Predictions of a model fitted to DFT for real and hypothetical materials:

ML-r2SCAN shifted to the HSE06 gap + spin-orbit coupling run on ordered K0.5Rb0.5BiSe2O8 (space group R-3) finished: refractive index n (λ → ∞) = 1.8
ML-r2SCAN+rVV10 shifted to the HSE06 gap run on CuRuF6 (space group C2/m) finished: refractive index n (λ → ∞) = 1.9
ML-r2SCAN shifted to the HSE06 gap run on Li2LaTlSe4 (space group P2/m) finished: refractive index n (λ → ∞) = 2.8
ML-r2SCAN+rVV10 shifted to the HSE06 gap run on C26H24N2O6 (space group P-1) finished: refractive index n (λ → ∞) = 1.8
ML-r2SCAN shifted to the HSE06 gap run on La9Nb6Si5Ni3Pt2O35 (space group P3) finished: refractive index n (λ → ∞) = 2.4
ML-r2SCAN+rVV10 shifted to the HSE06 gap run on Cs2YbBr4 (space group I4/mmm) finished: refractive index n (λ → ∞) = 1.7
ML-r2SCAN shifted to the HSE06 gap run on K2SO4 (space group Fddd) finished: refractive index n (λ → ∞) = 1.52
ML-r2SCAN+rVV10 shifted to the HSE06 gap run on C13H9Cl2O3ReS (space group P-1) finished: refractive index n (λ → ∞) = 1.9
ML-r2SCAN+U shifted to the HSE06 gap run on V6Cr5In3Se9O16 (space group Pc) finished: refractive index n (λ → ∞) = 2.7
ML-r2SCAN+rVV10 shifted to the HSE06 gap run on Rb2TiAs2 (space group Ibam) finished: refractive index n (λ → ∞) = 2.8
ML-r2SCAN+rVV10 shifted to the HSE06 gap run on C12H7CuN6O2 (space group P2_1) finished: refractive index n (λ → ∞) = 1.9
ML-r2SCAN shifted to the HSE06 gap run on TlRuF6 (space group R-3) finished: refractive index n (λ → ∞) = 1.8